# Estimates from a network trained on simulations for materials that may not exist (not calculations)

orthorhombic NaCaV2O6F (space group No. 74) | ML-r2SCAN meta-GGA | average electron effective mass: 3.1 mₑ
rhombohedral IrGaTe3 (space group No. 148) | ML-r²SCAN+rVV10 | average electron effective mass: 0.41 mₑ